Estimated by a model fitted to DFT

surrogate HSE gives Re on In's site next to interstitial F in CuAu-I ordered InGaAs2 (P-4m2) (an ordered alloy) a pair binding energy (positive = bound) for (Re$_\text{In}$–F$_\text{i}$)$^{•}$ from Re$_\text{In}^{••}$ + F$_\text{i}$′ of 0.67 eV.

ML-HSE gives As on O's site next to Li on Zr's site in HfZrO4 (Pc) (an ordered alloy) (remark: shallow levels aren't counted) a (2+/4+) level's depth below the conduction band minimum of 3.73 eV.

ML-predicted HSE predicts that the Te$_\text{N}$–Zn$_\text{Ga}$ pair in hexagonal GaN (remark: shallow levels aren't counted) has a (+/2+) level's depth below the conduction band minimum of 2.88 eV.

estimated HSE gives the Ge$_\text{Al}$–Cu$_\text{i}$ pair in alpha-Al$_2$O$_3$ (R$\bar{3}$c) a pair binding energy (positive = bound) for neutral pair from neutral constituents of 3.66 eV.

ML-r²SCAN gives diffusion of interstitial In in monoclinic HfO$_2$ (P2$_1$/c) (1+ charge state) a migration barrier of 2.18 eV.

ML-estimated HSE predicts that the H$_\text{i}$–Li$_\text{i}$ pair in CaF$_2$ (Fm$\bar{3}$m) (remark: shallow levels aren't counted) has a (0/2+) level's depth below the conduction band minimum of 4.09 eV.

estimated HSE predicts that the C$_\text{N}$–Se$_\text{N}$ pair in 2H-AlN has a pair binding energy (positive = bound) for (C$_\text{N}$–Se$_\text{N}$)$^{×}$ from C$_\text{N}$′ + Se$_\text{N}^{•}$ of 0.65 eV.

ML-predicted HSE gives the Ti$_\text{Si}$–C$_\text{i}$ pair in c-Si (remark: shallow levels aren't counted) a (0/+) level relative to the valence band maximum of 0.33 eV.